Predictions of a model fitted to DFT (not simulated directly).

Calculations on Ag3BiTe3 (R-3) with ML-r²SCAN yield a band gap Eg neglecting spin-orbit coupling (r2SCAN) of 0.97 eV.
Calculations on Cs3AtCl2 (P-3m1) with ML-r²SCAN yield a band gap Eg neglecting spin-orbit coupling (r2SCAN) of 3.73 eV.
Calculations on Cs2AlHgTeSe2 (C2/c) with ML-r²SCAN yield a band gap Eg neglecting spin-orbit coupling (r2SCAN) of 1.89 eV.
With ML-r²SCAN, we obtain for Ca4AlCoO7 (Pmm2, orthorhombic) a band gap Eg neglecting spin-orbit coupling (r2SCAN) of 0.93 eV.
Calculations on P12H18O2 (P-1, triclinic) with ML-r²SCAN yield a band gap Eg neglecting spin-orbit coupling (r2SCAN) of 3.32 eV.
With ML-r²SCAN, we obtain for Fe2H16Se15O6 (P1, triclinic) a band gap Eg neglecting spin-orbit coupling (r2SCAN) of 0.65 eV.
With ML-r²SCAN, we obtain for Ge2Au2S5 (Pnnm, orthorhombic) a band gap Eg neglecting spin-orbit coupling (r2SCAN) of 1.61 eV.
With ML-r²SCAN, we obtain for C12H12FP5O3 (Cc, monoclinic) a band gap Eg neglecting spin-orbit coupling (r2SCAN) of 3.69 eV.
Calculations on C3Ga10SiO20 (C2/m, monoclinic) with ML-r²SCAN yield a band gap Eg neglecting spin-orbit coupling (r2SCAN) of 3.16 eV.
Calculations on Cs2RbKV2O7 (C2/c) with ML-r²SCAN yield a band gap Eg neglecting spin-orbit coupling (r2SCAN) of 3.93 eV.
With ML-r²SCAN, we obtain for Cs2PtBr4 (P4/mmm, tetragonal) a band gap Eg neglecting spin-orbit coupling (r2SCAN) of 1.95 eV.
With ML-r²SCAN, we obtain for MnSO3 (P21/c, monoclinic) a band gap Eg neglecting spin-orbit coupling (r2SCAN) of 4.19 eV.
With ML-r²SCAN, we obtain for andalusite-type Al2GeO5 a band gap Eg neglecting spin-orbit coupling (r2SCAN) of 4.49 eV.
Calculations on NaSbBr4 (P-1, triclinic) with ML-r²SCAN yield a band gap Eg neglecting spin-orbit coupling (r2SCAN) of 2.93 eV.
Calculations on LiGaSeS (Cc, monoclinic) with ML-r²SCAN yield a band gap Eg neglecting spin-orbit coupling (r2SCAN) of 3.03 eV.
Calculations on MgSnTe2 (P21, monoclinic) with ML-r²SCAN yield a band gap Eg neglecting spin-orbit coupling (r2SCAN) of 1.26 eV.
With ML-r²SCAN, we obtain for YWN3 (Cmme) a band gap Eg neglecting spin-orbit coupling (r2SCAN) of 1.66 eV.
Calculations on RaBe2Al2GeSeS7 (P1, triclinic) with ML-r²SCAN yield a band gap Eg neglecting spin-orbit coupling (r2SCAN) of 2.83 eV.
With ML-r²SCAN, we obtain for Zn12Cd6Te3Se2S4 (I-4m2, tetragonal) a band gap Eg neglecting spin-orbit coupling (r2SCAN) of 0.43 eV.
Calculations on RbNaSO4 (P31c, trigonal) with ML-r²SCAN yield a band gap Eg neglecting spin-orbit coupling (r2SCAN) of 5.66 eV.
With ML-r²SCAN, we obtain for Ba2YNbO6 (R-3) a band gap Eg neglecting spin-orbit coupling (r2SCAN) of 3.56 eV.
With ML-r²SCAN, we obtain for K(H2S)(SH) (Cm) a band gap Eg neglecting spin-orbit coupling (r2SCAN) of 4.35 eV.
Calculations on PH9S6N (Cm, monoclinic) with ML-r²SCAN yield a band gap Eg neglecting spin-orbit coupling (r2SCAN) of 2.85 eV.
Calculations on Ra2AgInO4 (P4/mmm, tetragonal) with ML-r²SCAN yield a band gap Eg neglecting spin-orbit coupling (r2SCAN) of 1.60 eV.
Calculations on Sr2MgTe3 (P-3m1) with ML-r²SCAN yield a band gap Eg neglecting spin-orbit coupling (r2SCAN) of 2.08 eV.
With ML-r²SCAN, we obtain for Hf3NbSnO10 (P-1, triclinic) a band gap Eg neglecting spin-orbit coupling (r2SCAN) of 1.21 eV.
Calculations on Ba3CdTa2O9 (P-3m1, trigonal) with ML-r²SCAN yield a band gap Eg neglecting spin-orbit coupling (r2SCAN) of 4.07 eV.
With ML-r²SCAN, we obtain for CdZnHfS4 (Imma, orthorhombic) a band gap Eg neglecting spin-orbit coupling (r2SCAN) of 1.04 eV.
Calculations on Hg2MoO4 (Fddd, orthorhombic) with ML-r²SCAN yield a band gap Eg neglecting spin-orbit coupling (r2SCAN) of 2.18 eV.
Calculations on LiLa2O2(AsO4) (P2/c) with ML-r²SCAN yield a band gap Eg neglecting spin-orbit coupling (r2SCAN) of 4.64 eV.
Calculations on BaSbSe2Br (F-43m, cubic) with ML-r²SCAN yield a band gap Eg neglecting spin-orbit coupling (r2SCAN) of 1.37 eV.
With ML-r²SCAN, we obtain for ReC4H6Se4 (C2/m, monoclinic) a band gap Eg neglecting spin-orbit coupling (r2SCAN) of 1.19 eV.